Estimated by a model fitted to DFT

formula	symmetry	system	theory	remark	result
4H-carborundum	-	complex of a vanadium substitutional on Si and the Be interstitial	surrogate HSE06 hybrid DFT	shallow levels aren't counted	transition level above valence band (+1/-1) 2.55 eV
wurtzite GaN	-	Se substituting for N and As on the N sublattice on neighbouring sites	ML-HSE06	shallow levels aren't counted	thermodynamic +2/+1 level above the valence band 0.29 eV
hexagonal La2O3	P-3m1	Nb on the La sublattice with an empty La lattice site as its nearest neighbour	estimated HSE06	shallow levels aren't counted	thermodynamic -3/-4 level above the valence band 5.29 eV
zinc-blende GaAs	-	Cl on As's site next to interstitial Li	ML-estimated HSE06	shallow levels aren't counted	transition level above valence band (+1/-1) 1.31 eV
tetragonal SrTiO3	-	single Nb atom replacing Ti adjacent to substitutional P on the O site	surrogate HSE06	shallow levels aren't counted	energy of the +4/+2 transition above the valence band top 1.88 eV
monoclinic ZrO2	-	Te on O's site next to interstitial Fe	surrogate HSE06	shallow levels aren't counted	thermodynamic +3/+2 level above the valence band 1.56 eV
bixbyite Y2O3	-	complex of La replacing an Y atom and N replacing an O atom	estimated HSE06	shallow levels aren't counted	transition level above valence band (+2/0) 1.82 eV
α-quartz SiO2	P3221	Nb at a site normally held by Si and an extra Na atom between lattice sites on neighbouring sites	surrogate HSE06	shallow levels aren't counted	thermodynamic 0/-2 level above the valence band 7.38 eV